TiWO2(VO4)2 in P4/n | ML-r2SCAN+U+rVV10 | predicted smallest valence-to-conduction band separation at the same k-point 2.28 eV
wurtz-stannite CdLi2GeS4 | ML-HSE06+D3 | predicted smallest valence-to-conduction band separation at the same k-point 3.54 eV
trigonal NiRaIO6 in P312 | ML-HSE06+D3 | predicted smallest valence-to-conduction band separation at the same k-point 2.52 eV
triclinic NbGaCa2O6 in P1 | ML-HSE06 | predicted smallest valence-to-conduction band separation at the same k-point 5.14 eV
Lu2TeS2 in Immm | ML-HSE06+D3 | predicted smallest valence-to-conduction band separation at the same k-point 2.84 eV
orthorhombic tritin tetroxide in Pbam | ML-r2SCAN | predicted smallest valence-to-conduction band separation at the same k-point 1.57 eV
tetragonal BiAg5Sc4Te2Se8 in P4/nmm | ML-r2SCAN | predicted smallest valence-to-conduction band separation at the same k-point 0.80 eV
monoclinic InLa2N3 in P2_1 | ML-HSE06 | predicted smallest valence-to-conduction band separation at the same k-point 2.29 eV